Machine-learning estimates, not calculations

At the estimated r2SCAN+rVV10 level, Fm-3m MgO(100) on P4/nmm CaHCl(001) shows an ideal work of separation of 0.3 J/m2.

At the estimated r2SCAN+rVV10 level, Al(111) on Ti-ended Ti2SC(0001) (211 MAX structure) (remark: this method has passed no lab check, and failed one on pairs that react) shows an ideal work of separation of 3.7 J/m2.

According to estimated r2SCAN+rVV10, δ-NbN(100) deposited on NaCl(100) (remark: this method failed a lab check: work of separation) has an ideal work of separation of 0.4 J/m2.

According to estimated r2SCAN+rVV10, Tc(0001) deposited on NaBr(100) (remark: this method failed a lab check: work of separation) has an ideal work of separation of 0.6 J/m2.

According to estimated r2SCAN+rVV10, ErMg(100) deposited on SrSn2As2(0001) has an ideal work of separation of 1.8 J/m2.

According to estimated r2SCAN+rVV10, Pt2Si(101) deposited on LaH2(111) has an ideal work of separation of 3.3 J/m2.

According to estimated r2SCAN+rVV10, LuPd(111) deposited on Sc3InN(111) has an ideal work of separation of 2.7 J/m2.

At the estimated r2SCAN+rVV10 level, Ta2Se(001) deposited on ZnGeO3(0001) (remark: this method failed a lab check: work of separation) shows an ideal work of separation of 0.6 J/m2.

According to estimated r2SCAN+rVV10, I-42d AgGaSe2(103) on Cmcm BaZnOS(110) has an ideal work of separation of 0.7 J/m2.

At the estimated r2SCAN+rVV10 level, Al(100) deposited on MgCl2(0001) (remark: this method failed a lab check: work of separation) shows an ideal work of separation of 0.2 J/m2.

At the estimated r2SCAN+rVV10 level, NbSe2(0001) deposited on Gd2BiO2(101) shows an ideal work of separation of 1.1 J/m2.

According to estimated r2SCAN+rVV10, Pnnm RuSb2(010) on Ibam Ba2ZnAs2(110) has an ideal work of separation of 0.7 J/m2.

At the estimated r2SCAN+rVV10 level, LaMg(100) deposited on La3TaO7(110) (remark: this method failed a lab check: work of separation) shows an ideal work of separation of 1.4 J/m2.

At the estimated r2SCAN+rVV10 level, Imm2 SrSi6N8(100) on P213 RuSi(100) shows an ideal work of separation of 2.6 J/m2.

At the estimated r2SCAN+rVV10 level, SrZnF4(101) deposited on Li2ZrF6(10-10) shows an ideal work of separation of 0.8 J/m2.

At the estimated r2SCAN+rVV10 level, HfN(100) deposited on MgSb2O6(100) (remark: this method failed a lab check: work of separation) shows an ideal work of separation of 3.5 J/m2.